Zr4As3 [C2/m, No. 12]
functional: ML-r2SCAN
cohesion energy: 5.68 eV/atom

Sr2CeSe4 [Pbam, No. 55]
functional: ML-r2SCAN shifted to the HSE06 gap
long-wavelength refractive index: 2.48

Ag2Au4Zn [P6322, No. 182]
functional: ML-r2SCAN
bandwidth of hyperbolic dispersion: 0.000 eV

RhPdZr2 [P4mm, No. 99]
functional: ML-r2SCAN
unscreened plasma energy (minimum over polarisation directions): 3.76 eV